Estimates, from a fitted model

For each compound: ML-estimated specific resistance [μΩ cm]; ML-estimated thermal conductivity κ [W/(m K)]; ML-estimated polycrystalline bulk modulus [GPa]; ML-estimated volume per atom V₀ [Å³/atom]; ML-estimated fusion temperature [K]
Y0.9Tm0.1B5.7 = 35, 39.5, 170, 9.9, 2583
Ti0.7Ru0.3 = 43, 22.4, 170, 15.4, 1838
LuZnPd = 29, 27.4, 100, 18.8, 1363
LiFe3 = 36, 28.1, 90, 12.3, 1249
AlMnAs = 180, 8.7, 74, 16.6, 1384
Ti3Si0.8Ge0.2C2 = 26, 35.4, 180, 12.0, 2483
Pt0.15Ti0.85 = 90, 10.1, 140, 16.6, 1724
Au6Ga = 17, 44.4, 140, 16.7, 930
Bi7Ag9Mg3Sr2 = 55, 13.9, 51, 25, 889
Ti0.01Zr0.99B2 = 9, 120, 240, 10.2, 3496
Pt3Sb = 130, 3.49, 200, 16.3, 1454
RhEuAl = 70, 13.3, 78, 21, 1407
Ni3CeC = 90, 5.3, 140, 13.0, 1480
CeOSb (space group F-43m, no. 216) = 230, 3.98, 77, 22, 1942
P2Ni3 = 45, 20.2, 180, 11.7, 1380
HfPMo = 100, 12.7, 210, 15.6, 2568
Eu2Ce4O (space group Fd-3m, no. 227) = 160, 0.93, 33, 32, 1120
Cs2Au3 = 53, 14.2, 28, 31, 927
Rb6Cu3Ni6Sb8 = 52, 11.6, 33, 27, 1009
CeAl0.5Si1.5 = 80, 3.47, 80, 22, 1671
NiHf3N = 71, 14.5, 180, 15.6, 2210
BaSb2Ru2 = 61, 14.1, 65, 24, 1653
Ba2MgPb = 190, 0.81, 24, 38, 1117
Ni0.52Au0.48 = 10, 75, 180, 13.8, 1371
Ni7Nd2B3 = 39, 22.4, 160, 12.4, 1540
CaCr2As2 = 51, 17.9, 66, 18.7, 1530
YPd1.85Pt0.15Pb = 80, 10.2, 100, 19.6, 1457
TbGe2Mo2 (space group I4/mmm) = 78, 14.0, 130, 18.0, 1949
Li3In21Ru9Pb = 90, 10.0, 90, 19.8, 1184
GeAsRe = 160, 9.5, 180, 16.2, 1578
Sc2Pd2Al = 37, 22.5, 110, 17.8, 1600
V2SiC = 34, 32.9, 210, 11.2, 2180